Surrogate-model predictions

crystal & space group & system & theory & remark & result \\
\hline
beta-gallium sesquioxide & C2/m, no. 12 & defect pair of fluorine in an interstitial position and magnesium on the gallium site & ML-estimated DFT-HSE06 & shallow levels aren't counted & transition level above valence band (-1/-2) 1.87 eV \\
tetragonal rutile tin(IV) oxide & - & defect pair of titanium on the tin site and antimony on the tin site & ML-DFT-HSE06 & - & binding energy (positive if they attract) (between neutral defects) 0.08 eV \\
zinc-blende ZnSe & - & Cᵢ migration, q=0 & estimated DFT-r2SCAN & - & migration barrier 0.97 eV \\
o-hafnium(IV) oxide & Pca2₁, no. 29 & defect pair of a hafnium vacancy and nitrogen on the oxygen site & ML-estimated DFT-HSE06 & - & binding energy (positive if they attract) (Fermi level at the conduction band's bottom) -0.75 eV \\